Values estimated by a neural network

compound & theory & remark & low-frequency dielectric constant \\
\hline
a-ZnInSiO$_{x}$ (Zn:In:Si = 50:26:24) & ML-r2SCAN & a learned potential made the glass & 11 \\